Surrogate-model predictions

According to ML-estimated r²SCAN+rVV10, cubic MgAl2O4(110) on an orthorhombic InS(100) substrate has a work of separation of 0.6 J m-2.
According to ML-estimated r²SCAN+rVV10, face-centered cubic Ag(111) on a trigonal IrGe4(10-10) substrate has a work of separation of 1.7 J m-2.
At the ML-estimated r²SCAN+rVV10 level, Cmc21 Sr2Nb2O7(010) on P-3m1 SrMg2Sb2(0001) shows a work of separation of 1 J m-2.
At the ML-estimated r²SCAN+rVV10 level, Pu2C3-type Y2C3(100) on a cubic Yb(100) substrate shows a work of separation of 1.9 J m-2.
At the ML-estimated r²SCAN+rVV10 level, F-43m NiMnSb(111) on P63/m Ti3Se4(10-10) shows a work of separation of 1.7 J m-2.
According to ML-estimated r²SCAN+rVV10, Pm-3m PdCu3(110) on P42/mnm SnO2(101) (remark: this method failed a lab check: work of separation) has a work of separation of 1.9 J m-2.
At the ML-estimated r²SCAN+rVV10 level, CrB-type TaB(111) on a trigonal Tm2O2S(01-11) substrate (remark: this method failed a lab check: work of separation) shows a work of separation of 2 J m-2.
At the ML-estimated r²SCAN+rVV10 level, P63mc CdS(0001)A on F-43m AlAs(111)A shows a work of separation of 1.4 J m-2.
According to ML-estimated r²SCAN+rVV10, Pbam Ru5Si3(110) on Pm-3m RuAl(111) has a work of separation of 4.8 J m-2.
At the ML-estimated r²SCAN+rVV10 level, orthorhombic TiSi(001) on a trigonal CaZn2As2(0001) substrate (remark: this method failed a lab check: work of separation) shows a work of separation of 1.5 J m-2.
According to ML-estimated r²SCAN+rVV10, P-4m2 Si3Ge(112) [diamond structure (110)] on R-3 ZnSnF6(01-12) has a work of separation of 0.9 J m-2.
According to ML-estimated r²SCAN+rVV10, fcc Rh(110) on a hexagonal K3Bi(0001) substrate (remark: this method failed a lab check: work of separation) has a work of separation of 1.5 J m-2.
According to ML-estimated r²SCAN+rVV10, cubic AlAs(110) on an orthorhombic Sc2Se3(001) substrate has a work of separation of 1.2 J m-2.
According to ML-estimated r²SCAN+rVV10, fcc Pt(111) on an orthorhombic BaMgF4(010) substrate (remark: this method failed a lab check: work of separation) has a work of separation of 0.5 J m-2.
At the ML-estimated r²SCAN+rVV10 level, Sn(100) on Zr-ended SrZrO3(010) (orthorhombic perovskite structure) (remark: this method failed a lab check: a work of adhesion's change between two substrates) shows a work of separation of 0.7 J m-2.
At the ML-estimated r²SCAN+rVV10 level, Ce(001) bonded to FeB-structured HfSi(111) (remark: this method has passed no lab check, and failed one on pairs that react) shows a work of separation of 2.7 J m-2.
According to ML-estimated r²SCAN+rVV10, cubic Laves phase ZrW2(110) on a CsCl-type YbIn(100) substrate has a work of separation of 3.5 J m-2.
At the ML-estimated r²SCAN+rVV10 level, cubic PbTiO3(100) on a hexagonal Al5C3N(0001) substrate shows a work of separation of 1.9 J m-2.
According to ML-estimated r²SCAN+rVV10, β-Mo2N(100) on a trigonal Ta2C(01-11) substrate has a work of separation of 4.3 J m-2.
At the ML-estimated r²SCAN+rVV10 level, cubic Li2AgSb(110) on a cubic ZnS(110) substrate shows a work of separation of 0.6 J m-2.
At the ML-estimated r²SCAN+rVV10 level, L10 NbIr(101) on a cubic TmMg(100) substrate shows a work of separation of 3.4 J m-2.
At the ML-estimated r²SCAN+rVV10 level, Fm-3m PbTe(100) on P-3m1 HfS2(0001) shows a work of separation of 0.3 J m-2.
According to ML-estimated r²SCAN+rVV10, hcp Lu(10-10) on a monoclinic TaAs2(20-1) substrate has a work of separation of 3.3 J m-2.
At the ML-estimated r²SCAN+rVV10 level, P-6m2 MoP(0001) on R-3m MgB9N(0001) (remark: this method failed a lab check: work of separation) shows a work of separation of 4.2 J m-2.